At the ML-r²SCAN level, crystalline FeN on a-Al2O3, interfacial oxygen 2 nm⁻² (remark: a learned potential made the glass) shows a rigid work of separation of 2.12 J m⁻².

According to ML-r²SCAN, V3Sn on 4H-SiC(0001) has an interfacial energy of 1.61 J m⁻².

At the ML-r²SCAN level, a neutral bismuth vacancy in BiO2 (I4_1/a) (Bi-rich) shows a defect formation energy of 6.40 eV.

At the ML-r2SCAN+rVV10 with HSE06 band edges level, an ilmenite-type CaSnO3(0001)/orthorhombic Ag2BaSnSe4(100) stack, coincidence cell 2 shows a valence band offset ΔEv (positive if lower in Ag2BaSnSe4) of -1.29 eV.

At the ML-r2SCAN+rVV10 level, tetragonal TiGa3(112) on orthorhombic BaGeO3(001) (remark: this method failed a lab check) shows a work of separation (WoS) of 0.78 J m⁻².

At the ML model of the study of a defect (r2SCAN+rVV10, against HSE06's band edges) level, Fe on Ge's site in PdGeS3 (C2/m) (remark: further charges may be stable) shows an E_f(defect) at EF = (EV + EC)/2 for the most favorable chemical potentials of 1.30 eV.

At the ML-r²SCAN level, the (11-20) facet of MgBe2V2O8 (P-3) shows a γ_surf of 0.78 J m⁻².

According to ML-r2SCAN+rVV10, the (010) surface of CoCr2SeS3 (Imm2) has a γ_surf of 0.99 J m⁻².